A fitted model's guesses for possibly hypothetical materials (not first-principles results).

Compound & Symmetry & Method & Remark & Result \\
\hline
lanthanum iridium antimonide La$_6$Ir$_3$Sb & P2$_1$/m & ML-r²SCAN & - & plasma frequency 1.53 eV \\
amorphous Si70Co20Al10 oxide & - & ML-r2SCAN+rVV10 & a learned potential made the glass & density ρ 2.61 g/cm^3 \\
tin palladium silicide Sn$_{12}$Pd$_3$Si & P4/mmm & ML-r²SCAN & - & plasma frequency 5.59 eV \\
calcium nickel oxide Ca$_2$Ni$_3$O$_8$ & R$\bar{3}$m & ML-r2SCAN+U and HSE06 & - & high-frequency dielectric constant 6.12 \\